Surrogate-model predictions

{"formula": "fcc Al (110)/bcc Na (110)", "xc": "ML-predicted r2SCAN+rVV10", "work per unit area to separate the interface into two free surfaces [J/m^2]": 0.94}
{"formula": "I4/mcm Mo2B(001) on I41/amd YSi2(001)", "xc": "ML-predicted r2SCAN+rVV10", "work per unit area to separate the interface into two free surfaces [J/m^2]": 5.31}